Surrogate-model predictions for known or invented materials (not calculations).

With ML-r²SCAN with HSE06 band edges, we obtain for vanadium on the Mo site in MgMoO4 (C2/m) (under the most favorable growth conditions for the defect) (remark: further charges may be stable) an energy of defect formation with the Fermi level at the gap centre of 1.42 eV.
Calculations on K vacancy in K2Co2O5 (Cmcm) with an ML model of the study of a defect (r²SCAN, against HSE06's band edges, with one trapped carrier's self-interaction removed) (remark: further charges may be stable) yield a defect formation energy E_f (EF at midgap, most favorable chemical potentials) of 1.51 eV.
Calculations on the point defect Ga_Al in Al7GaN8 (Cm) (under the most favorable growth conditions for the defect) with ML-r²SCAN with HSE06 band edges (remark: further charges may be stable) yield an energy of defect formation with the Fermi level at the gap centre of 0.05 eV.
Calculations on the point defect Be_B in B8Ge6Sr (Imm2) (under the most favorable growth conditions for the defect) with ML-r²SCAN with HSE06 band edges (remark: further charges may be stable) yield an energy of defect formation with the Fermi level at the gap centre of 0.97 eV.
With ML-r²SCAN with HSE06 band edges, we obtain for the point defect Si_Be in BeO5SiZr (P21/c) (under the most favorable growth conditions for the defect) (remark: further charges may be stable) an energy of defect formation with the Fermi level at the gap centre of -1.14 eV.
With ML-r²SCAN with HSE06 band edges, we obtain for the point defect Y_Sr in As2S2Sr5 (P21/c) (under the most favorable growth conditions for the defect) (remark: further charges may be stable) an energy of defect formation with the Fermi level at the gap centre of 0.07 eV.
Calculations on the point defect Bi_As in As2Ca2Ge (P21/c) (under the most favorable growth conditions for the defect) with ML-r²SCAN+rVV10 with HSE06 band edges (remark: further charges may be stable) yield an energy of defect formation with the Fermi level at the gap centre of 0.52 eV.
With ML-r²SCAN with HSE06 band edges, we obtain for Bi on Ba's site in BaBi2Ga4O10 (P21/c) (in the growth that favours it most) (remark: further charges may be stable) an energy of defect formation with the Fermi level at the gap centre of 0.49 eV.
With ML-r²SCAN with HSE06 band edges, we obtain for the point defect Mg_La in CuGeLa3S7 (P63) (under the most favorable growth conditions for the defect) (remark: further charges may be stable) an energy of defect formation with the Fermi level at the gap centre of 0.96 eV.
Calculations on Ca on Sr's site in SrPb2O2Te (P21/m) with an ML model of the study of a defect (r²SCAN, against HSE06's band edges, with one trapped carrier's self-interaction removed) (remark: further charges may be stable) yield a defect formation energy E_f (EF at midgap, most favorable chemical potentials) of 0.17 eV.
With ML-r²SCAN+rVV10 with HSE06 band edges, we obtain for Sr on Ag's site in Ag2In2SeS3 (C2) (in the growth that favours it most) (remark: further charges may be stable) an energy of defect formation with the Fermi level at the gap centre of 1.02 eV.
Calculations on the point defect Ga_Zr in zircon (O4SiZr) (under the most favorable growth conditions for the defect) with ML-r²SCAN with HSE06 band edges (remark: further charges may be stable) yield an energy of defect formation with the Fermi level at the gap centre of 1.50 eV.